Every entry in this file is a machine-learned estimate of what the listed functional would return, not a calculated or measured result. Some random noise has been added.

Using surrogate r2SCAN+rVV10, we find that the separation energy per unit area (after relaxation, impurity kept on the side that minimizes the energy) for VN(001) (rock salt structure) coated with In(101), with F at a dose of 8.2e14 cm^-2 at the boundary (remark: this method has passed no lab check, and failed one on pairs that react) is 1.24 J/m².
The surrogate r2SCAN+rVV10 result for the work of separation (relaxed separated slabs minus the joined interface, per unit area, with the impurity on its preferred side) of Ru-ended RuSi(111) (caesium chloride structure) covered first with 5.5 F atoms per square nanometre and then with TiN(001) (remark: this method has passed no lab check, and failed one on pairs that react) is 0.8 J/m².
We report the surrogate r2SCAN relaxed work of separation (cost per unit area of detaching the film, with the impurity on the more favourable face) for the Nb(110)/S-ended 211 MAX-type Ti2SC(0001) boundary decorated with F at a dose of 7.9e14 cm^-2 (remark: not checked against measurements) as 0.4 J/m².
Checked the surrogate r2SCAN+rVV10 relaxed interfacial work of separation for MnP-type NiGe(011) coated with Fe(110), with H impurities at 1.2e15 cm⁻² at the boundary (remark: this method has passed no lab check, and failed one on pairs that react) and got about 1.8 J/m2.
Surrogate r2SCAN+rVV10 | CuPd(110) on RuO2(100) (rutile structure) with 6.2e14 C atoms per square centimetre where the two meet (remark: this method has passed no lab check, and failed one on pairs that react) | work of separation (relaxed, with the impurity staying on whichever surface gives the lower energy) | 1.6 J/m2
[surrogate r2SCAN] The work of separation (relaxed separated slabs minus the joined interface, per unit area, with the impurity on its preferred side) for the Pd(001)/rutile-type TiO2(110) junction incorporating C at 1/4 monolayer coverage (remark: not checked against measurements) is 0.8 J/m².
System: Si-ended A15-type V3Si(111) coated with Ag(001), with O impurities at 2.6e14 cm⁻² at the boundary (remark: not checked against measurements); functional: surrogate r2SCAN; relaxed separation work: 1.2 J/m2.
Here the relaxed work of adhesion for the La(111)/VB(101) (CrB structure) boundary decorated with 3.9e14 Cl atoms per square centimetre (remark: not checked against measurements) is given by surrogate r2SCAN as 1.8 J/m².
System: Tl(0001) bonded to W2C(111) (ζ-Fe2N structure) with F at a dose of 1.1e15 cm^-2 in between (remark: not checked against measurements); functional: surrogate r2SCAN; relaxed interfacial work of separation: 0.7 J/m².
System: a film of NiAl(110) on W5Si3-type Mo5Si3(101) with O at 3/4 monolayer coverage at the interface (remark: not checked against measurements); functional: surrogate r2SCAN; work of adhesion (energy per area to part the interface into relaxed surfaces, leaving the impurity where the energy is lower): 1.14 J/m².
For the CoAl(110)-on-rock salt-type MgO(001) interface carrying 1.1e15 Cl atoms per square centimetre (remark: this method failed a lab check: a work of adhesion's change between two substrates), we find the surrogate r2SCAN+rVV10 work of separation after relaxation to be 0.7 J/m2.
